Rh(111) on ZrO2(100) (polar orthorhombic hafnia structure) by ML-r2SCAN+rVV10 with HSE06 band edges => Schottky barrier to the conduction band 2.0 eV
AlNO₂Zn₂ (110) (space group Cmc2₁), from the bulk band edges by ML-DFT (r2SCAN) => E_vac − E_VBM 6.2 eV